Surrogate-model predictions

{"formula": "strontium hafnate (010) with an indium phosphide (110) overlayer", "xc": "estimated r2SCAN+rVV10", "work of separation [J/m²]": 0.77}
{"formula": "Sr(111) on Ga-ended Ti2GaC(0001) (211 MAX structure)", "xc": "estimated r2SCAN+rVV10", "remark": "this method has passed no lab check, and failed one on pairs that react", "work of separation [J/m²]": 1.82}
{"formula": "KErTe2(10-14) with a Ti2GaN(0001) overlayer", "xc": "estimated r2SCAN+rVV10", "remark": "this method failed a lab check: work of separation", "work of separation [J/m²]": 1.64}
{"formula": "nickel chloride (0001) with a lead iodide (0001) [4H polytype] overlayer", "xc": "estimated r2SCAN+rVV10", "work of separation [J/m²]": 0.18}
{"formula": "rhombohedral gallium oxide (0001) with a tetragonal molybdenum dioxide (101) overlayer", "xc": "estimated r2SCAN+rVV10", "remark": "this method failed a lab check: work of separation", "work of separation [J/m²]": 1.36}
{"formula": "Fm-3m Au(110) on Pnma SrZrO3(001)", "xc": "estimated r2SCAN+rVV10", "remark": "this method failed a lab check: work of separation", "work of separation [J/m²]": 1.15}
{"formula": "Cu2HgSiTe4(001) with a tungsten trioxide (001) overlayer", "xc": "estimated r2SCAN+rVV10", "work of separation [J/m²]": 0.3}
{"formula": "ZrW2(110) with a Ru2Si(100) overlayer", "xc": "estimated r2SCAN+rVV10", "work of separation [J/m²]": 6.27}
{"formula": "holmium(10-10) with a chromium tetraboride (101) overlayer", "xc": "estimated r2SCAN+rVV10", "work of separation [J/m²]": 3.83}
{"formula": "manganese titanate (01-12) with a potassium selenide (110) overlayer", "xc": "estimated r2SCAN+rVV10", "work of separation [J/m²]": 0.64}
{"formula": "germanium monosulfide (100) with a potassium sulfate (001) overlayer", "xc": "estimated r2SCAN+rVV10", "work of separation [J/m²]": 0.25}
{"formula": "copper(110) with a Ta5B6(111) overlayer", "xc": "estimated r2SCAN+rVV10", "work of separation [J/m²]": 3.84}
{"formula": "cubic copper(I) iodide (100) with an aluminum phosphide (100) overlayer", "xc": "estimated r2SCAN+rVV10", "work of separation [J/m²]": 0.66}
{"formula": "iridium(110) with a tantalum tetratelluride (110) overlayer", "xc": "estimated r2SCAN+rVV10", "work of separation [J/m²]": 2.25}
{"formula": "Ti-terminated titanium diboride (0001)/vanadium(110) interface", "xc": "estimated r2SCAN+rVV10", "remark": "this method has passed no lab check, and failed one on pairs that react", "work of separation [J/m²]": 4.86}
{"formula": "P-6m2 MoP(0001) on P-31c Ti3O(0001)", "xc": "estimated r2SCAN+rVV10", "work of separation [J/m²]": 5.27}